ML-r²SCAN with hybrid band edges gives amorphous Si0.9Al0.1O1.67N0.19 on SiGe3 (remark: a learned potential made the glass; this method failed a lab check) a conduction-edge offset (Si₀.₉Al₀.₁O₁.₆₇N₀.₁₉ relative to SiGe₃) of 3.76 eV.
ML-r²SCAN with hybrid band edges predicts that an a-Ca₂Sc₂O₅/GaAs stack (remark: a learned potential made the glass; this method failed a lab check) has a conduction-edge offset (Ca₂Sc₂O₅ relative to GaAs) of 1.89 eV.
ML-r²SCAN with hybrid band edges predicts that an a-Zn₀.₆Sn₀.₄O₁.₄/Si stack (remark: a learned potential made the glass; this method failed a lab check) has a conduction-edge offset (Zn₀.₆Sn₀.₄O₁.₄ relative to Si) of -1.24 eV.
ML-r²SCAN with hybrid band edges predicts that amorphous Y0.9Ti0.1O0.94N0.4 on Ge (remark: a learned potential made the glass; this method failed a lab check) has a conduction-edge offset (Y₀.₉Ti₀.₁O₀.₉₄N₀.₄ relative to Ge) of 1.82 eV.
ML-r²SCAN with hybrid band edges predicts that an a-Hf₀.₆Si₀.₄O₁.₇₁N₀.₁₉/AlGaAs₂ stack (remark: a learned potential made the glass; this method failed a lab check) has a conduction-edge offset (Hf₀.₆Si₀.₄O₁.₇₁N₀.₁₉ relative to AlGaAs₂) of 1.60 eV.
ML-r²SCAN with hybrid band edges gives an a-BaSiO₃/4H-SiC stack (remark: a learned potential made the glass; this method failed a lab check) a conduction-edge offset (BaSiO₃ relative to 4H-SiC) of 1.41 eV.
ML-r²SCAN with hybrid band edges gives amorphous Ca0.6Si0.4O1.4 on monolayer WSe2 (remark: a learned potential made the glass; this method failed a lab check) a conduction-edge offset (Ca₀.₆Si₀.₄O₁.₄ relative to WSe₂) of 2.71 eV.
ML-r²SCAN with hybrid band edges predicts that amorphous Y0.9Er0.1O1.5 on GaN (remark: a learned potential made the glass; this method failed a lab check; 4f levels left out) has a conduction-edge offset (Y₀.₉Er₀.₁O₁.₅ relative to GaN) of 1.32 eV.
ML-r²SCAN with hybrid band edges predicts that an a-Sc₀.₉Si₀.₁O₁.₅₅/GaAs stack (remark: a learned potential made the glass; this method failed a lab check) has a conduction-edge offset (Sc₀.₉Si₀.₁O₁.₅₅ relative to GaAs) of 2.18 eV.
ML-r²SCAN with hybrid band edges gives an a-P₀.₆Ga₀.₄O₂.₁/GaN stack (remark: a learned potential made the glass; this method failed a lab check) a conduction-edge offset (P₀.₆Ga₀.₄O₂.₁ relative to GaN) of 3.23 eV.
ML-r²SCAN with hybrid band edges gives an a-Al₀.₅Si₀.₅O₁.₀₇N₀.₄₆/4H-SiC stack (remark: a learned potential made the glass; this method failed a lab check) a conduction-edge offset (Al₀.₅Si₀.₅O₁.₀₇N₀.₄₆ relative to 4H-SiC) of 1.54 eV.
ML-r²SCAN with hybrid band edges predicts that an a-B₀.₈Ge₀.₂O₁.₆/GaN stack (remark: a learned potential made the glass; this method failed a lab check) has a conduction-edge offset (B₀.₈Ge₀.₂O₁.₆ relative to GaN) of 3.57 eV.
ML-r²SCAN with hybrid band edges gives an a-Si₀.₈Sc₀.₂O₁.₁₆N₀.₅/GaN stack (remark: a learned potential made the glass; this method failed a lab check) a conduction-edge offset (Si₀.₈Sc₀.₂O₁.₁₆N₀.₅ relative to GaN) of 2.98 eV.
ML-r²SCAN with hybrid band edges gives an a-Zr₀.₆Ti₀.₄O₁.₄₅N₀.₃₆/ML WSe₂ stack (remark: a learned potential made the glass; this method failed a lab check) a conduction-edge offset (Zr₀.₆Ti₀.₄O₁.₄₅N₀.₃₆ relative to WSe₂) of 0.26 eV.
ML-r²SCAN with hybrid band edges predicts that amorphous Ca0.5Dy0.5O1.5Y0.17 on 4H-SiC (remark: a learned potential made the glass; this method failed a lab check; 4f levels left out) has a conduction-edge offset (Ca₀.₅Dy₀.₅O₁.₅Y₀.₁₇ relative to 4H-SiC) of -0.35 eV.
ML-r²SCAN with hybrid band edges gives an a-Si₀.₈Nb₀.₂O₂.₁/InGaAs₂ stack (remark: a learned potential made the glass; this method failed a lab check) a conduction-edge offset (Si₀.₈Nb₀.₂O₂.₁ relative to InGaAs₂) of 2.99 eV.
ML-r²SCAN with hybrid band edges predicts that amorphous Ga0.7Zn0.3O1.35 on 4H-SiC (remark: a learned potential made the glass; this method failed a lab check) has a conduction-edge offset (Ga₀.₇Zn₀.₃O₁.₃₅ relative to 4H-SiC) of -1.21 eV.
ML-r²SCAN with hybrid band edges predicts that an a-Sc₂Ti₂O₇/ML MoSe₂ stack (remark: a learned potential made the glass; this method failed a lab check) has a conduction-edge offset (Sc₂Ti₂O₇ relative to MoSe₂) of 0.91 eV.
ML-r²SCAN with hybrid band edges, after melting in r²SCAN gives amorphous P2Hf2O7 on Ge (remark: this method failed a lab check) a conduction-edge offset (P₂Hf₂O₇ relative to Ge) of 3.60 eV.
ML-r²SCAN with hybrid band edges gives an a-Y₀.₉Ga₀.₁O₁.₅/GaN stack (remark: a learned potential made the glass; this method failed a lab check) a conduction-edge offset (Y₀.₉Ga₀.₁O₁.₅ relative to GaN) of 1.30 eV.
ML-r²SCAN with hybrid band edges predicts that an a-Ti₀.₈Ga₀.₂O₁.₉/Ge stack (remark: a learned potential made the glass; this method failed a lab check) has a conduction-edge offset (Ti₀.₈Ga₀.₂O₁.₉ relative to Ge) of 1.20 eV.
ML-r²SCAN with hybrid band edges gives an a-Nb₀.₉Ti₀.₁O₂.₄₅/ML MoS₂ stack (remark: a learned potential made the glass; this method failed a lab check) a conduction-edge offset (Nb₀.₉Ti₀.₁O₂.₄₅ relative to MoS₂) of 0.36 eV.
ML-r²SCAN with hybrid band edges predicts that an a-Ti₀.₇Nb₀.₃O₂.₁₅/Si₃Ge stack (remark: a learned potential made the glass; this method failed a lab check) has a conduction-edge offset (Ti₀.₇Nb₀.₃O₂.₁₅ relative to Si₃Ge) of 0.32 eV.
ML-r²SCAN with hybrid band edges gives amorphous TiHfO4 on In2AsP (remark: a learned potential made the glass; this method failed a lab check) a conduction-edge offset (TiHfO₄ relative to In₂AsP) of 2.05 eV.
ML-r²SCAN with hybrid band edges predicts that an a-Ti₀.₈Ge₀.₂O₁.₇₁N₀.₁₉/4H-SiC stack (remark: a learned potential made the glass; this method failed a lab check) has a conduction-edge offset (Ti₀.₈Ge₀.₂O₁.₇₁N₀.₁₉ relative to 4H-SiC) of -0.26 eV.
ML-r²SCAN with hybrid band edges predicts that an a-Hf₀.₉Zr₀.₁O₁.₇₁N₀.₁₉/4H-SiC stack (remark: a learned potential made the glass; this method failed a lab check) has a conduction-edge offset (Hf₀.₉Zr₀.₁O₁.₇₁N₀.₁₉ relative to 4H-SiC) of 0.56 eV.
ML-r²SCAN with hybrid band edges predicts that an a-Al₀.₉Ba₀.₁O₁.₄₅/GaN stack (remark: a learned potential made the glass; this method failed a lab check) has a conduction-edge offset (Al₀.₉Ba₀.₁O₁.₄₅ relative to GaN) of 2.54 eV.
ML-r²SCAN with hybrid band edges gives an a-Nb₀.₉Ga₀.₁O₂.₄/GaN stack (remark: a learned potential made the glass; this method failed a lab check) a conduction-edge offset (Nb₀.₉Ga₀.₁O₂.₄ relative to GaN) of 0.83 eV.
ML-r²SCAN with hybrid band edges predicts that an a-Y₀.₉Nb₀.₁O₁.₆/ML MoS₂ stack (remark: a learned potential made the glass; this method failed a lab check) has a conduction-edge offset (Y₀.₉Nb₀.₁O₁.₆ relative to MoS₂) of 3.26 eV.
ML-r²SCAN with hybrid band edges predicts that amorphous Hf0.8Nd0.2O1.9 on GaN (remark: a learned potential made the glass; this method failed a lab check; 4f levels left out) has a conduction-edge offset (Hf₀.₈Nd₀.₂O₁.₉ relative to GaN) of 1.83 eV.
ML-r²SCAN with hybrid band edges predicts that an a-Si₀.₈Nb₀.₂O₂.₁/Si stack (remark: a learned potential made the glass; this method failed a lab check) has a conduction-edge offset (Si₀.₈Nb₀.₂O₂.₁ relative to Si) of 1.57 eV.
ML-r²SCAN with hybrid band edges gives amorphous Sr0.6Hf0.4O1.4 on SiGe3 (remark: a learned potential made the glass; this method failed a lab check) a conduction-edge offset (Sr₀.₆Hf₀.₄O₁.₄ relative to SiGe₃) of 2.14 eV.